A fitted model's guesses (not calculations).

Calculations on bismuth yttrium tungsten oxide (Bi7YW6O30) [R-3] with ML-r2SCAN+U yield a G-modulus of 45 GPa.